Machine-learning estimates, not calculations

With estimated HSE06, we obtain for a vacant Al site directly beside the Al monovacancy in wurtzite AlN a binding energy of the neutral pair of 0.84 eV.